Estimates from a network trained on simulations

Compound, Theory, Remark, Effective work function [eV]
"crystalline Ta₃Ru in contact with a-HfO₂, interfacial oxygen 7 nm⁻²", ML-DFT (r2SCAN), a learned potential made the glass; this method failed a lab check, 4.08